# Neural-network predictions for possibly hypothetical materials (not calculations)

| compound | space group | method | ε2^inter(0.75 eV) |
|---|---|---|---|
| WNiB | C2/m | ML-r2SCAN meta-GGA | 45 |